compound  theory  remark  work of separation [J/m²]
BL YTe3  ML-r2SCAN+rVV10  this method failed a lab check  0.38